Surrogate-model predictions

Crystal; Symmetry; System; Theory; Result
rhombohedral LaAlO3; -; F_O-Ga_Al pair; estimated HSE06; binding energy (positive if they attract) (Fermi level at mid-gap) 0.13 eV
α-Al2O3; -; Li on Al's site next to Li on Al's site; ML-HSE06; charge-conserving binding energy for Li_Al(+1) + Li_Al(+1) → Li_Al–Li_Al(+2) 0.8 eV
monoclinic ZrO2; P21/c; Sb_Zr substitution paired with Ta at a Zr site; ML-HSE06; binding energy (attraction positive) for Sb_Zr(-1) + Ta_Zr(+1) → Sb_Zr–Ta_Zr(0) 0.27 eV
HfO2; Pca21; complex of Li at an interstitial site and a single B atom replacing Hf at nearest-neighbour separation; surrogate HSE06; charge-conserving binding energy for B_Hf(+2) + Li_i(+1) → B_Hf–Li_i(+3) 0.93 eV
α-quartz SiO2; -; first-neighbour pair formed by substitutional F on the O site and Ca occupying one Si site; ML-predicted HSE06; binding energy of the 0 complex 3.25 eV
cubic diamond (C); -; complex of Al substituting for C and one Sc atom in place of a host C atom at nearest-neighbour separation; ML-estimated HSE06; E_B (neutral) 3.78 eV
4H-SiC; P63mc; Cr at a C site next to Mg replacing a Si atom; estimated HSE06; stabilization energy of the pair in Cr_C(+2) + Mg_Si(0) → Cr_C–Mg_Si(+2) 2.02 eV
zinc-blende InP; -; Al_In-Be_i complex; ML-HSE06; binding energy (positive if they attract) (Al_In(0) + Be_i(+2) → Al_In–Be_i(+2)) 0.09 eV
hexagonal La2O3; P-3m1; Br substituting for O adjacent to the S-on-O substitution; ML-predicted HSE06; binding energy in the neutral charge state 0.41 eV
β-Ga2O3; -; I on O's site next to interstitial H; surrogate HSE06; binding energy of the +4 complex -0.76 eV
hafnon, HfSiO4; -; Na on Hf's site next to interstitial Be; ML-predicted HSE06; binding energy of the neutral pair 10.14 eV
wurtzite AlN; P63mc; In on Al's site next to a vacancy of N; ML-predicted HSE06; energy gain upon In_Al(0) + v_N(+2) → In_Al–v_N(+2) 0.68 eV